Rough figures, taken from calculations and perturbed at random.

Method: approximate r2SCAN; property: transition level ε(+/4+) measured from the VBM; structure: F on O's site next to N on O's site in rutile GeO2 (P42/mnm) (remark: F_O–N_O(+4) may not be converged); value: -0.89 eV.
This section concerns vacancy-mediated Ga diffusion on the Sn sublattice in rutile SnO$_{2}$ (charge state -5) (remark: r2SCAN's barrier changed by -0.32 eV from the smaller supercell to the larger, so it may not be converged in the cell's size; The guest and the vacancy have formal charges of one sign, so they may repel, and be kept together only by the definition), whose maximum E$_{saddle}$ among steps that move the dopant in approximate r2SCAN is 1.28 eV.
Turning to Zn migration by the vacancy mechanism in BeO (P63mc, wurtzite, on Be's site, paired with a vacancy of Be, charge -2), the approximate r2SCAN 3D migration energy E$_{m}$ (upper bound) amounts to 2.04 eV.
Approximate r2SCAN+rVV10 with HSE06 band edges puts the hole barrier from the film into the substrate for I-42m Cu2HgSiTe4(001) on P-3m1 BaMg2P2(10-11) at about -0.22 eV.
The entry for the AlAs/Hg$_{x}$Zn$_{1-x}$Se (x = 0.25) heterojunction on Ge(110) records the approximate HSE06 + spin-orbit coupling hole barrier from the first layer into the second layer as about 0.28 eV.
Q: What is the approximate r2SCAN+rVV10 with HSE06 band edges electron barrier from the substrate into the film for trigonal Mg$_{3}$Sb$_{2}$ (0001)/monoclinic As$_{2}$Te$_{3}$ (001)? A: -0.09 eV.
For the interfacial work of separation for P21/m Bi2In4S9(100) on P-421m BaTe3(001), the approximate r2SCAN+rVV10 value is about 0.44 J m-2.
Evaluating the transition level ε(2−/−) measured from the VBM for a complex of Li incorporated on the Mg sublattice and the Mg vacancy in periclase (MgO) with approximate r2SCAN gives 0.86 eV.
With approximate HSE06, the complex binding energy (neutral pair from neutral constituents, energy released on pairing) for Li on Ga's site next to Mn on Ga's site in wurtzite GaN (P63mc) is 1.52 eV.
The approximate r2SCAN+rVV10 with HSE06 band edges result for the n-type barrier height of tetragonal TiAl$_{3}$ (001) on top of cubic BaO (100) (remark: this method failed a lab check: a barrier's change between two metals on one substrate) is 0.2 eV.
Applied to Te in place of As at the interface of In0.5Al0.5As on In0.5Ga0.5As(001) (1.44×10¹⁴ per cm²), approximate HSE06 gives the impurity energy difference (In$_{0.5}$Al$_{0.5}$As bulk minus In$_{0.5}$Ga$_{0.5}$As bulk) as about 0.3 eV.
In approximate r2SCAN+rVV10 with HSE06 band edges, the hole barrier from the bottom layer into the top layer associated with monolayer BiOCl stacked on monolayer SnS (remark: this method failed a lab check: barrier for holes) is 2.99 eV.
Evaluating the three-dimensional migration energy for Cu migration by the interstitial mechanism in GaP (F-43m, zinc-blende, charge +1) with approximate HSE06 gives about 0.68 eV.
The maximum E$_{saddle}$ among steps that move the dopant that approximate HSE06 assigns to vacancy-mediated Cl diffusion on the O sublattice in bixbyite Y$_{2}$O$_{3}$ (charge state +1) (remark: At the highest saddle the closed shell isn't the lowest electronic state; If the spin changes on the way, to 2 unpaired electrons, the barrier in r2SCAN could be as low as 2.29 eV) is 1.74 eV.
Our approximate HSE06 estimate of the complex binding energy (neutral pair from neutral constituents, energy released on pairing) for a complex of N incorporated on the O sublattice and H at an interstitial site in cubic Sc$_{2}$O$_{3}$ is 4.77 eV.
With the approximate r2SCAN (VASP, relaxed) functional, the impurity segregation energy from the bulk for sample 3 of the contact of amorphous Ni$_{0.50}$Ge$_{0.50}$ on germanium with Ge replaced by P at plane 3, site 1 (4 Ge neighbours) works out to about -0.50 eV.
Entry for trigonal BaMg$_{2}$Bi$_{2}$ (10$\bar{1}$1)/monoclinic As$_{2}$Te$_{3}$ (001): approximate r2SCAN+rVV10 with HSE06 band edges hole barrier from the film into the substrate = 0.5 eV.
